- interface of In0.5Al0.5As0.5Sb0.5 with InP, pseudomorphic on GaSb(001): ML-HSE06 + spin-orbit coupling (remark: this method failed a lab check) hole barrier from In0.5Al0.5As0.5Sb0.5 into InP 0.36 eV
- interface of In0.1875Ga0.8125As0.3125Sb0.6875 with InAsSb (Sb fraction 0.25), pseudomorphic on GaSb(001): ML-HSE06 + spin-orbit coupling (remark: this method failed a lab check) hole barrier from In0.1875Ga0.8125As0.3125Sb0.6875 into InAs0.75Sb0.25 0.21 eV
- In0.4375Ga0.5625As/GaAs0.0625Sb0.9375 on InP(001): ML-HSE06 + spin-orbit coupling (remark: this method failed a lab check) hole barrier from In0.4375Ga0.5625As into GaAs0.0625Sb0.9375 -0.76 eV
- interface of MgSe with Al0.0625Ga0.9375As0.5625Sb0.4375, pseudomorphic on GaSb(001): ML-HSE06 + spin-orbit coupling (remark: this method failed a lab check) hole barrier from MgSe into Al0.0625Ga0.9375As0.5625Sb0.4375 -2.11 eV